Machine-learning estimates, not calculations

We ran estimated r²SCAN+rVV10 on Im-3 IrP3 (100) grown on Pnma CaZrO3 (010) and found that its work per unit area to separate the interface into two free surfaces is 1.18 J/m^2.
When Fm-3m InTe(100) on Pm-3m PaIr3(110) is calculated with estimated r²SCAN+rVV10, the work per unit area to separate the interface into two free surfaces is 2.56 J/m^2.
When Nb (110) deposited on orthorhombic perovskite-structured NaTaO3 (010) is calculated with estimated r²SCAN+rVV10 (remark: this method failed a lab check: a work of adhesion's change between two substrates), the reversible work per unit area to separate the interface into two free surfaces is 1.07 J/m^2.
When Ccce AuSn4 (010) grown on P4/nmm BaHBr (001) is calculated with estimated r²SCAN+rVV10 (remark: this method failed a lab check: work of separation), the work per unit area to separate the interface into two free surfaces is 0.3 J/m^2.
When Pm-3m LaCd (110) grown on P-1 Mg2V2O7 (001) is calculated with estimated r²SCAN+rVV10 (remark: this method failed a lab check: work of separation), the work per unit area to separate the interface into two free surfaces is 1.66 J/m^2.
We ran estimated r²SCAN+rVV10 on P2_1/c SrNb2O6 (010) grown on P-43m Cu3VS4 (110) and found that its work per unit area to separate the interface into two free surfaces is 0.62 J/m^2.
When Pm-3m NiAl (110) grown on P6_3/mmc CrSb (0001) is calculated with estimated r²SCAN+rVV10, the work per unit area to separate the interface into two free surfaces is 2.15 J/m^2.
We ran estimated r²SCAN+rVV10 on P6_3/mmc Ru (0001) grown on Pm-3m NdZn (110) and found that its work per unit area to separate the interface into two free surfaces is 3.54 J/m^2.
When R-3m Ti8C5 (01-12) grown on F-43m CdSe (100) is calculated with estimated r²SCAN+rVV10 (remark: this method failed a lab check: work of separation), the work per unit area to separate the interface into two free surfaces is 2.31 J/m^2.
When I4_1/amd Mo2N (101) grown on Fm-3m Ir (110) is calculated with estimated r²SCAN+rVV10, the work per unit area to separate the interface into two free surfaces is 5.99 J/m^2.
We ran estimated r²SCAN+rVV10 on P6_3cm GdInO3 (11-20) grown on R-3m RbSmO2 (0001) and found that its work per unit area to separate the interface into two free surfaces is 0.45 J/m^2.
When I4/mcm V5Si3(101) on Pm-3m TbHg(111) is calculated with estimated r²SCAN+rVV10, the work per unit area to separate the interface into two free surfaces is 3.18 J/m^2.
When R-3 ZnPdF6 (01-12) grown on R-3c InBO3 (10-11) is calculated with estimated r²SCAN+rVV10, the work per unit area to separate the interface into two free surfaces is 0.87 J/m^2.
When Au (001) deposited on TiO2 (001) (anatase type) is calculated with estimated r²SCAN+rVV10 (remark: this method failed a lab check: a work of adhesion's change between two substrates), the reversible work per unit area to separate the interface into two free surfaces is 0.81 J/m^2.
We ran estimated r²SCAN+rVV10 on Pnma Sb2Se3 (100) grown on C2/m BiSe2 (100) and found that its work per unit area to separate the interface into two free surfaces is 0.47 J/m^2.
We ran estimated r²SCAN+rVV10 on Fddd TiSi2(111) on Im-3m W(100) and found that its work per unit area to separate the interface into two free surfaces is 4.99 J/m^2.
We ran estimated r²SCAN+rVV10 on RuAl (110) deposited on TiAl-ended antiperovskite-structured Ti3AlN (111) (remark: this method has passed no lab check, and failed one on pairs that react) and found that its reversible work per unit area to separate the interface into two free surfaces is 4.85 J/m^2.
When Im-3m Fe(100) on Fm-3m CrN(100) is calculated with estimated r²SCAN+rVV10 (remark: this method failed a lab check: work of separation), the work per unit area to separate the interface into two free surfaces is 3.63 J/m^2.
When P4mm BaTiO3 (100) grown on R-3m CdCl2 (0001) is calculated with estimated r²SCAN+rVV10, the work per unit area to separate the interface into two free surfaces is 0.43 J/m^2.
We ran estimated r²SCAN+rVV10 on R-3c Ni3C(10-14) on Cmcm Nb2B3(010) and found that its work per unit area to separate the interface into two free surfaces is 5.35 J/m^2.
We ran estimated r²SCAN+rVV10 on Fm-3m Rb2S (111) grown on I4/mmm Sr2TiO4 (001) and found that its work per unit area to separate the interface into two free surfaces is 0.27 J/m^2.
We ran estimated r²SCAN+rVV10 on P4/mbm V3B2 (100) grown on Pnma MoGe2 (001) and found that its work per unit area to separate the interface into two free surfaces is 4.58 J/m^2.
When Fm-3m Pd (111) grown on P6/mmm VB2 (10-11) is calculated with estimated r²SCAN+rVV10, the work per unit area to separate the interface into two free surfaces is 3.81 J/m^2.
When Pm-3m RbAu (100) grown on P4_2/nmc ZrO2 (001) is calculated with estimated r²SCAN+rVV10, the work per unit area to separate the interface into two free surfaces is 0.43 J/m^2.
When Fm-3m Ag (110) grown on Pm-3m VRh3 (100) is calculated with estimated r²SCAN+rVV10, the work per unit area to separate the interface into two free surfaces is 3.01 J/m^2.
We ran estimated r²SCAN+rVV10 on Pm-3m YPt3(110) on Fm-3m Ir(110) and found that its work per unit area to separate the interface into two free surfaces is 4.42 J/m^2.
When P-3m1 SrZn2P2(10-11) on Fd-3m Ge(110) is calculated with estimated r²SCAN+rVV10, the work per unit area to separate the interface into two free surfaces is 0.75 J/m^2.
When Fd-3m HfMo2(100) on Fd-3m ZrW2(100) is calculated with estimated r²SCAN+rVV10, the work per unit area to separate the interface into two free surfaces is 7.16 J/m^2.
We ran estimated r²SCAN+rVV10 on Pm-3n Nb3Sn (100) grown on Fm-3m HoS (100) and found that its work per unit area to separate the interface into two free surfaces is 2.08 J/m^2.
We ran estimated r²SCAN+rVV10 on Al3Sc (111) deposited on scheelite-structured HfGeO4 (112) (remark: this method failed a lab check: a work of adhesion's change between two substrates) and found that its reversible work per unit area to separate the interface into two free surfaces is 2.24 J/m^2.
When R-3m NaYS2(10-14) on C2/m BiSe2(100) is calculated with estimated r²SCAN+rVV10, the work per unit area to separate the interface into two free surfaces is 0.58 J/m^2.
We ran estimated r²SCAN+rVV10 on I4/mcm Mo5Si3(101) on R-3c GaF3(01-12) (remark: this method failed a lab check: work of separation) and found that its work per unit area to separate the interface into two free surfaces is 1.31 J/m^2.